Rough figures, taken from calculations and perturbed at random

Q: What does approximate HSE06 give for mobile interstitial P in charge state -1 in α-Al2O3?
A: The energy barrier for diffusion (excluding formation) (in all three dimensions) is 1.42 eV.

Q: What does approximate HSE06 give for interstitially diffusing K in charge state +1 in Y2O3 (bixbyite)?
A: The activation energy for migration (in all three dimensions) is 1.61 eV.

Q: What does approximate HSE06 give for interstitially diffusing Pd carrying total charge 0 in GeO2 (space group P3121) (α-quartz)?
A: The kinetic barrier to long-range diffusion (along [0 0 1]) is 0.49 eV.

Q: What does approximate HSE06 give for O(i) [0] in ZnS (zinc-blende)?
A: The migration barrier (in all three dimensions) is 1.63 eV.

Q: What does approximate r2SCAN give for Al_Ni bound to a nearest-neighbour Ni vacancy in NiSi (space group Pnma) (orthorhombic)?
A: The migration barrier (along [0 1 0]) is 2.34 eV.

Task: estimate the approximate r2SCAN result for interstitial P atoms, q = +5 in LaAlO3 (space group R-3c) (rhombohedral) (remark: r2SCAN's barrier changed by +0.54 eV from the smaller supercell to the larger, so it may not be converged in the cell's size).
Answer: kinetic barrier to long-range diffusion (in all three dimensions) 1.74 eV